Estimated by a model fitted to DFT

| crystal | functional | remark | result |
|---|---|---|---|
| Re(0001) on a valentinite-type Sb₂O₃(100) substrate | surrogate r2SCAN+rVV10 | this method failed a lab check: a work of adhesion's change between two substrates | reversible work per unit area to separate the interface into two free surfaces 0.7 J/m² |
| TmIn₃(110)/Sb₂Se₃(100) stack | surrogate r2SCAN+rVV10 | this method failed a lab check: work of separation | work per unit area to separate the interface into two free surfaces 1.25 J/m² |
| NaHoS₂(0001)/InGaO₃(10-10) stack | surrogate r2SCAN+rVV10 | - | work per unit area to separate the interface into two free surfaces 0.7 J/m² |
| Cu₃Ge(001)/NiSi(011) stack | surrogate r2SCAN+rVV10 | - | work per unit area to separate the interface into two free surfaces 2.43 J/m² |
| LaCd(100)/Fe(110) stack | surrogate r2SCAN+rVV10 | - | work per unit area to separate the interface into two free surfaces 2.86 J/m² |
| Sb(0001) on a rutile-type OsO₂(110) substrate | surrogate r2SCAN+rVV10 | this method has passed no lab check, and failed one on pairs that react | reversible work per unit area to separate the interface into two free surfaces 1 J/m² |
| NbIr₃(111)/NaBiO₃(0001) stack | surrogate r2SCAN+rVV10 | this method failed a lab check: work of separation | work per unit area to separate the interface into two free surfaces 3.97 J/m² |
| I4/mmm Ba4Sb2O(101) on P63/mmc WS2(0001) | surrogate r2SCAN+rVV10 | - | work per unit area to separate the interface into two free surfaces 0.44 J/m² |
| Cmcm TaB(001) on P4/mmm BaNb4O6(100) | surrogate r2SCAN+rVV10 | - | work per unit area to separate the interface into two free surfaces 3.83 J/m² |
| I41/amd Sn(100) on F-43m GaSb(111)A | surrogate r2SCAN+rVV10 | this method failed a lab check: work of separation | work per unit area to separate the interface into two free surfaces 0.73 J/m² |
| Sr₃Ti₂O₇(001)/NaTmS₂(10-14) stack | surrogate r2SCAN+rVV10 | - | work per unit area to separate the interface into two free surfaces 1.33 J/m² |
| Os(0001) on a B-terminated rhombohedral MoB2-type MoB₂(0001) substrate | surrogate r2SCAN+rVV10 | this method has passed no lab check, and failed one on pairs that react | reversible work per unit area to separate the interface into two free surfaces 4.18 J/m² |
| ZrRu(111)/hexagonal Co(0001) stack | surrogate r2SCAN+rVV10 | - | work per unit area to separate the interface into two free surfaces 4.01 J/m² |
| HfW₂(111)/cubic HfO₂(111) stack | surrogate r2SCAN+rVV10 | this method failed a lab check: work of separation | work per unit area to separate the interface into two free surfaces 2.09 J/m² |
| Nb(110) on a FeSi-type RhSi(110) substrate | surrogate r2SCAN+rVV10 | this method has passed no lab check, and failed one on pairs that react | reversible work per unit area to separate the interface into two free surfaces 3.95 J/m² |
| ScB₂(10-11)/Cu(110) stack | surrogate r2SCAN+rVV10 | - | work per unit area to separate the interface into two free surfaces 3.11 J/m² |
| Rb₂PbCl₆(111)/tetragonal HfO₂(101) stack | surrogate r2SCAN+rVV10 | - | work per unit area to separate the interface into two free surfaces 0.46 J/m² |
| P63/mcm Hf5Si3(10-11) on P4/mmm PdHg(110) | surrogate r2SCAN+rVV10 | - | work per unit area to separate the interface into two free surfaces 3.06 J/m² |
| VB(010)/Zn₂SnO₄(010) [spinel (110)] stack | surrogate r2SCAN+rVV10 | this method failed a lab check: work of separation | work per unit area to separate the interface into two free surfaces 4.18 J/m² |
| PdSb₂(111)/Pb(111) stack | surrogate r2SCAN+rVV10 | - | work per unit area to separate the interface into two free surfaces 1.66 J/m² |
| Ag₃Sn(100)/GaSb(110) stack | surrogate r2SCAN+rVV10 | this method failed a lab check: work of separation | work per unit area to separate the interface into two free surfaces 1.08 J/m² |
| PrPt₂(110)/Cr₅B₃(001) stack | surrogate r2SCAN+rVV10 | - | work per unit area to separate the interface into two free surfaces 4.17 J/m² |
| Zr₅Al₃C(10-10)/AlInN₂(010) [wurtzite (10-10)] stack | surrogate r2SCAN+rVV10 | this method failed a lab check: work of separation | work per unit area to separate the interface into two free surfaces 2.48 J/m² |
| TaGe₂(10-11)/MgS(100) stack | surrogate r2SCAN+rVV10 | this method failed a lab check: work of separation | work per unit area to separate the interface into two free surfaces 0.59 J/m² |
| P6422 TaSi2(0001) on Fm-3m TbAs(100) | surrogate r2SCAN+rVV10 | - | work per unit area to separate the interface into two free surfaces 1.91 J/m² |
| hexagonal C(0001)/CoPt(001) stack | surrogate r2SCAN+rVV10 | - | work per unit area to separate the interface into two free surfaces 0.77 J/m² |
| NbAs(103)/SrCN₂(11-20) stack | surrogate r2SCAN+rVV10 | this method failed a lab check: work of separation | work per unit area to separate the interface into two free surfaces 0.77 J/m² |
| Cu(110)/TiNiSn(110) stack | surrogate r2SCAN+rVV10 | this method failed a lab check: work of separation | work per unit area to separate the interface into two free surfaces 2.93 J/m² |
| ZnSnF₆(01-12)/FeSe₂(001) stack | surrogate r2SCAN+rVV10 | - | work per unit area to separate the interface into two free surfaces 0.81 J/m² |
| Zr(0001)/hexagonal GaN(0001)B stack | surrogate r2SCAN+rVV10 | this method failed a lab check: work of separation | work per unit area to separate the interface into two free surfaces 4.17 J/m² |
| I4/mmm MoSi2(101) on Cmcm Zr3AlN(001) | surrogate r2SCAN+rVV10 | - | work per unit area to separate the interface into two free surfaces 3.33 J/m² |
| V₃Si(100)/Li₃Sb(100) stack | surrogate r2SCAN+rVV10 | this method failed a lab check: work of separation | work per unit area to separate the interface into two free surfaces 1.71 J/m² |